Machine-learning estimates, not calculations

Q: What does ML-r2SCAN give for La in interstitial configuration, q = +3 in rhombohedral YOF?
A: The migration barrier is 2.45 eV.

Q: What does estimated r2SCAN give for vacancy-mediated Mo diffusion in ZnSe in F-43m (zinc-blende, on Zn's site, paired with a vacancy of Zn, charge -2)?
A: The long-range migration barrier is 1.66 eV.

Q: What does ML-predicted r2SCAN give for migration of interstitial lutetium in ZrO2 in P42/nmc (tetragonal, charge +3)?
A: The activation energy for migration is 2.51 eV.

Q: What does estimated r2SCAN give for N hopping via vacancies in ZnS in F-43m (zinc-blende, on S's site, paired with a vacancy of S, charge -1)?
A: The migration barrier is 2.72 eV.